Estimates, from a fitted model

ML-estimated enthalpy of formation [eV/atom]:
cadmium sulfide (Cd4S3) | -0.59
W2O3 | -1.71
CaO2 (space group I4/mmm) | -2.25
GeTlF3 | -2.06
sodium palladium chloride (Na2PdCl6) | -1.25
InOCl | -1.70
Mn2N | -0.38
Rb3Ce3Sb4O12 | -2.45